Surrogate-model predictions

{"compound": "P-6m2 TaN(10-10) on P4/nmm LaCuOS(001)", "method": "ML-estimated r2SCAN+rVV10", "remark": "this method failed a lab check: work of separation", "work of separation [J/m²]": 1.3}
{"compound": "trigonal PtSe2 (0001)/hexagonal In2Se3 (10-10)", "method": "ML-estimated r2SCAN+rVV10", "remark": "this method failed a lab check: work of separation", "work of separation [J/m²]": 0.3}
{"compound": "half-Heusler LiAlSi (100)/β-ThCl4 (001)", "method": "ML-estimated r2SCAN+rVV10", "work of separation [J/m²]": 0.7}
{"compound": "Pm-3m HfRu(100) on Fm-3m SnF3(100)", "method": "ML-estimated r2SCAN+rVV10", "remark": "this method failed a lab check: work of separation", "work of separation [J/m²]": 4}